Output of a DFT surrogate for materials that may not exist:

In6Rh31Ru3Sb (P-4m2) | ML-DFT-r2SCAN | spin polarisation of current: 3 %
Os2Rh2Sc (P4/mbm) | ML-DFT-r2SCAN | spin polarisation of current: 2 %
CuIn4Rh3 (I4/mmm) | ML-DFT-r2SCAN | spin polarisation of current: 16 %
IrNi12Rh2Ru (C2) | ML-DFT-r2SCAN | spin polarisation of current: 36 %